In place of calculations or measurements, all entries below give a machine-learned model's estimate of what the named method would yield. Some random noise has been added.

Q: What is the ML-estimated HSE06 binding energy E_b (energy released on pairing) for neutral defects for the H-Mn pair (H_i–Mn_Ge) in diamond-cubic germanium (Fd-3m)? A: 2.03 eV.
With exchange and correlation described by ML-estimated r2SCAN, the dopant segregation energy (positive if the dopant prefers the semiconductor interior to every interface site) for the Sb_Si substitutional defect at an interface site in the Li/Si(111) stack (remark: an idealized interface) is -1.8 eV.
We report the ML-estimated HSE06 binding energy (positive if they attract) (between neutral defects) for Y on Ti's site next to interstitial Zr in rutile TiO2 (P42/mnm) as 3.6 eV.
Our ML-estimated r2SCAN estimate of the separation energy per unit area (after relaxation, impurity kept on the side that minimizes the energy) for TiAl(101) in contact with La2SiO5(-101) across an interface containing 0.70 ML of N (remark: not checked against measurements) is 0.82 J/m².
According to ML-estimated HSE06, the binding energy (positive if they attract) (between neutral defects) for Cl on Si's site next to interstitial vanadium in diamond cubic Si (Fd-3m) equals about 2.09 eV.
Turning to Cu(111) deposited over 8.6e14 O atoms per square centimetre on MoO2(-101) (remark: this method has passed no lab check, and failed one on pairs that react), the ML-estimated r²SCAN+rVV10 work of separation amounts to 2.3 J/m².
Here the E_bind (> 0 is attractive) for neutral pair from neutral constituents for Br on Si's site next to S on Si's site in diamond cubic Si (Fd-3m) is given by ML-estimated HSE06 as about 2.67 eV.
Within ML-estimated HSE06, the binding energy (positive if they attract) (between neutral defects) for the V_Ge–Cl_Ge center in α-Ge comes to about 1.9 eV.
With ML-estimated HSE06, the pairing energy (neutral defects, energy released on pairing) for Mg on Y's site next to interstitial vanadium in cubic Y2O3 (Ia-3) is 5.58 eV.
For the Ir(111)/GaN(10-10) boundary decorated with B at an areal density of 3.0 nm^-2 (remark: not checked against measurements), the work of separation (relaxed separated slabs minus the joined interface, per unit area, with the impurity on its preferred side) expected from ML-estimated r2SCAN is 2.67 J/m².
According to ML-estimated r2SCAN, the energy of segregation (dopant at the optimal interface site minus dopant in the semiconductor) for an extra Sc atom between lattice sites at the Ge(100) face beneath a layer of AlLaO3 (remark: an idealized interface; a learned potential made the glass) equals -4.9 eV.
Turning to a cluster of three Ga and one Be substituted next to a vacancy in diamond-cubic Ge (remark: all defects neutral), the ML-estimated HSE06 overall binding energy amounts to about 2.5 eV.
Turning to Ca on Si's site next to O on Si's site in zinc-blende SiGe (F-43m, an ordered alloy), the ML-estimated HSE06 binding energy (positive if they attract) (between neutral defects) amounts to 2.5 eV.
Density functional theory with ML-estimated r2SCAN puts the segregation energy for P on a host lattice site where Ti2In5 meets Si(111) (remark: an idealized interface) at -0.9 eV.
According to ML-estimated r²SCAN+rVV10, the relaxed adhesion energy (work per area to split the interface, minimized over which surface keeps the impurity) for the interface between Rh(001) and PtCoO2(01-12) containing B at 8.1 atoms per nm² (remark: this method has passed no lab check, and failed one on pairs that react) equals 2.76 J/m².
Within the ML-estimated HSE06 approximation, the cluster binding energy (isolated neutral vacancy and dopants minus the neutral cluster) for a vacancy whose nearest neighbours include three N and one Ga in germanium takes the value about 5.74 eV.
